ML estimates for known or invented materials (not first-principles results).

formula & method & remark & Young's modulus [GPa] \\
\hline
non-crystalline In$_{42}$Te$_{58}$ (at.%) & ML-r2SCAN+rVV10 & a learned potential made the glass & 28.2 \\